A fitted model's guesses

Formula & Functional & Remark & Young's modulus [GPa] \\
\hline
a-Al$_{0.8}$Si$_{0.2}$O$_{1.164}$N$_{0.291}$ & ML-r²SCAN+rVV10 & a learned potential made the glass & 163 \\
a-Si$_{68}$Co$_{15}$B$_{10}$P$_{7}$ & ML-r²SCAN & a learned potential made the glass; the modulus is about 15% above a fully relaxed glass's & 113 \\
amorphous 89.5HfO$_{2}$-10.5Ta$_{2}$O$_{5}$ (mol%) & ML-r²SCAN+rVV10 & a learned potential made the glass & 142 \\
amorphous Sn46Zn35Ag19 oxide & ML-r²SCAN+rVV10 & a learned potential made the glass & 103 \\
a-Si$_{0.76}$La$_{0.24}$O$_{1.209}$N$_{0.447}$ & ML-r²SCAN+rVV10 & a learned potential made the glass & 98 \\
Ta$_{62}$B$_{38}$ metallic glass & ML-r²SCAN & a learned potential made the glass; the modulus is about 15% above a fully relaxed glass's & 257 \\
a-Si$_{15}$Se$_{85}$ & ML-r²SCAN+rVV10 & a learned potential made the glass & 11.3 \\
a-As$_{24}$Ge$_{41}$Te$_{35}$ & ML-r²SCAN+rVV10 & a learned potential made the glass & 32.3 \\
a-Si$_{42}$N$_{40}$Ca$_{18}$ (ρ = 2.972 g/cm³) & ML-r²SCAN+rVV10 & a learned potential made the glass & 171 \\
amorphous Zr49Al27Ti24 oxide & ML-r²SCAN+rVV10 & a learned potential made the glass & 140 \\
amorphous Ni87Zn13 & ML-r²SCAN & a learned potential made the glass; the modulus is about 15% above a fully relaxed glass's & 122 \\
amorphous S52Zn22Zr17Sn9 oxide & ML-r²SCAN+rVV10 & a learned potential made the glass & 59 \\
a-Zr$_{0.91}$Al$_{0.09}$O$_{0.163}$N$_{1.195}$ & ML-r²SCAN+rVV10 & a learned potential made the glass & 160 \\
amorphous 73SiO$_{2}$-19GeO$_{2}$-8ZrO$_{2}$ (mol%) & ML-r²SCAN+rVV10 & a learned potential made the glass & 62 \\
a-Ge$_{11}$In$_{10}$Se$_{79}$ & ML-r²SCAN+rVV10 & a learned potential made the glass & 16.8 \\
amorphous 45.6ZrO$_{2}$-14.6Nb$_{2}$O$_{5}$-27.8TiO$_{2}$-12La$_{2}$O$_{3}$ (mol%) & ML-r²SCAN+rVV10 & a learned potential made the glass & 107 \\
a-Sn$_{15}$Se$_{49}$S$_{36}$ & ML-r²SCAN+rVV10 & a learned potential made the glass & 13.5 \\
a-Ge$_{3}$As$_{74}$Te$_{23}$ & ML-r²SCAN+rVV10 & a learned potential made the glass & 24.6 \\
amorphous 64.8La$_{2}$O$_{3}$-25.7B$_{2}$O$_{3}$-9.5BaO (mol%) & ML-r²SCAN+rVV10 & a learned potential made the glass & 71 \\
amorphous As11Ag15Se74 & ML-r²SCAN+rVV10 & a learned potential made the glass & 20.9 \\
amorphous B71Si19Al5Ca5 oxide & ML-r²SCAN+rVV10 & a learned potential made the glass & 36.8 \\
amorphous 65.8SiO$_{2}$-18.8B$_{2}$O$_{3}$-8.7Y$_{2}$O$_{3}$-6.7Ta$_{2}$O$_{5}$ (mol%) & ML-r²SCAN+rVV10 & a learned potential made the glass & 59 \\
a-AlO$_{0.629}$N$_{0.581}$ & ML-r²SCAN+rVV10 & a learned potential made the glass & 200 \\
amorphous Zr73Lu27 oxynitride with 50% N & ML-r²SCAN+rVV10 & a learned potential made the glass & 139 \\
a-Y$_{29}$Al$_{40}$Se$_{31}$ & ML-r²SCAN+rVV10 & a learned potential made the glass & 69 \\
amorphous 53TeO$_{2}$-37SnO$_{2}$-10TiO$_{2}$ (mol%) & ML-r²SCAN+rVV10 & a learned potential made the glass & 66 \\
amorphous Fe73B16Zr11 & ML-r²SCAN & a learned potential made the glass; the modulus is about 15% above a fully relaxed glass's & 146 \\
amorphous 86ZnO-14SnO$_{2}$ (mol%) & ML-r²SCAN+rVV10 & a learned potential made the glass & 99 \\
amorphous Zr67Y23Co10 oxide & ML-r²SCAN+rVV10 & a learned potential made the glass & 131 \\
amorphous 44.9Al$_{2}$O$_{3}$-46.4TiO$_{2}$-8.7ZrO$_{2}$ (mol%) & ML-r²SCAN+rVV10 & a learned potential made the glass & 148 \\
amorphous B62H29N9 at 2.498 g/cm³ & ML-r²SCAN+rVV10 & a learned potential made the glass & 389 \\
amorphous Zr62La32Al6 & ML-r²SCAN & a learned potential made the glass; the modulus is about 15% above a fully relaxed glass's & 44.7 \\